All values below are estimates from a machine-learned model of what the named method would give, not calculations or measurements. Some random noise has been added.

Question: For a complex of substitutional Sc and Co in an interstitial position (Sc$_{Si}$–Co$_{i}$) in diamond cubic elemental silicon (Fd$\bar{3}$m, cubic), what is the binding energy E$_{b}$ (positive means attraction) for neutral defects in ML-DFT-HSE06? Answer: 1.8 eV.
We report the ML-DFT-HSE06 complex binding energy (positive if bound) for neutral defects for a complex of a vanadium dopant on a germanium site and a magnesium dopant on a silicon site in zinc-blende Si0.5Ge0.5 (an ordered alloy) as 1.3 eV.
Our ML-DFT-HSE06 estimate of the total neutral-cluster binding energy for a complex of one vacancy and three S on adjoining lattice sites in diamond-cubic germanium (Fd-3m, #227) is about 6.7 eV.
[ML-DFT-HSE06] The overall cluster binding energy (all species neutral, positive when more stable than the fully separated parts) for a cluster of one Se and three As substituted next to a vacancy in diamond-cubic germanium (Fd3̄m) is about 6.8 eV.
